Estimates from a network trained on simulations (not simulated directly)

Fm-3m TiN(100) on Pnma As2Se3(100) was studied in ML-r²SCAN+rVV10 (remark: this method failed a lab check), where its separation work equals 0.72 J/m².
Within ML-r²SCAN+rVV10, F-43m BeSe(110) on Fd-3m Ge(111), fit 3 (remark: this method failed a lab check) is found to have a separation work of 0.72 J/m².
Within ML-r²SCAN+rVV10, the hexagonal Ti (10-10)/vacancy-ordered double perovskite Cs2ZrCl6 (110) interface (remark: this method failed a lab check) is found to have a separation work of 0.93 J/m².
the hexagonal NbAu2 (11-20)/monoclinic ZrTe3 (001) interface was studied in ML-r²SCAN+rVV10 (remark: this method failed a lab check), where its separation work equals 1.34 J/m².
Within ML-r²SCAN+rVV10, I-43d Th3Sb4(110) on Pnma GdScO3(001) (remark: this method failed a lab check) is found to have a separation work of 1.60 J/m².
the cubic ScS (100)/A15 Nb3Au (110) interface, coincidence cell 3 was studied in ML-r²SCAN+rVV10 (remark: this method failed a lab check), where its separation work equals 2.38 J/m².
the tetragonal BiOCl (001)/tetragonal CaMoO4 (001) interface was studied in ML-r²SCAN+rVV10 (remark: this method failed a lab check), where its separation work equals 0.45 J/m².
P63/mmc Er(10-11) on C2/m As2Te3(201) was studied in ML-r²SCAN+rVV10 (remark: this method failed a lab check), where its separation work equals 3.16 J/m².
Fm-3m KCl(100) on I-42d CuBSe2(101), fit 2 was studied in ML-r²SCAN+rVV10 (remark: this method failed a lab check), where its separation work equals 0.33 J/m².
Within ML-r²SCAN+rVV10, Cmc21 BaZnF4(110) on Fd-3m Ge(110) (remark: this method failed a lab check) is found to have a separation work of 0.84 J/m².
the tetragonal Pb2ZrTiO6 (100) [perovskite (110)]/cubic Cu3VS4 (110) interface was studied in ML-r²SCAN+rVV10 (remark: this method failed a lab check), where its separation work equals 1.02 J/m².
the rhombohedral KPrO2 (10-14)/cubic Rb3AuO (100) interface was studied in ML-r²SCAN+rVV10 (remark: this method failed a lab check), where its separation work equals 0.49 J/m².
the tetragonal InGaSb2 (100) [zincblende (110)]/cubic Si (111) interface was studied in ML-r²SCAN+rVV10 (remark: this method failed a lab check), where its separation work equals 1.78 J/m².
Within ML-r²SCAN+rVV10, the cubic Pd13Te3 (100)/fcc Cu (100) interface (remark: this method failed a lab check) is found to have a separation work of 3.06 J/m².
Fm-3m Co2MnSi(110) on Im-3 CoSb3(110) was studied in ML-r²SCAN+rVV10 (remark: this method failed a lab check), where its separation work equals 2.52 J/m².
Fm-3m Al(100) on P63/mmc MgMoN2(10-12), fit 2 was studied in ML-r²SCAN+rVV10 (remark: this method failed a lab check), where its separation work equals 2.48 J/m².
the fcc Cu (100)/tetragonal SrHBr (001) interface was studied in ML-r²SCAN+rVV10 (remark: this method failed a lab check), where its separation work equals 0.44 J/m².
the cubic KCl (100)/orthorhombic Ba2ZnAs2 (010) interface was studied in ML-r²SCAN+rVV10 (remark: this method failed a lab check), where its separation work equals 0.41 J/m².
the cubic CaTe (100)/cubic La (110) interface was studied in ML-r²SCAN+rVV10 (remark: this method failed a lab check), where its separation work equals 1.00 J/m².
Within ML-r²SCAN+rVV10, R-3m GeSb2Te4(0001) on Cmc21 Ge2ON2(010) (remark: this method failed a lab check) is found to have a separation work of 0.55 J/m².
the orthorhombic AlGaN2 (100) [wurtzite (11-20)]/rock-salt NiO (100) interface was studied in ML-r²SCAN+rVV10 (remark: this method failed a lab check), where its separation work equals 2.73 J/m².
the cubic Ge (100)/zinc-blende AlSb (110) interface was studied in ML-r²SCAN+rVV10 (remark: this method failed a lab check), where its separation work equals 1.25 J/m².
Within ML-r²SCAN+rVV10, the orthorhombic BiInO3 (010)/trigonal La2O3 (0001) interface (remark: this method failed a lab check) is found to have a separation work of 1.53 J/m².
the WC-type MoP (10-10)/hexagonal LaZn5 (11-21) interface was studied in ML-r²SCAN+rVV10 (remark: this method failed a lab check), where its separation work equals 2.47 J/m².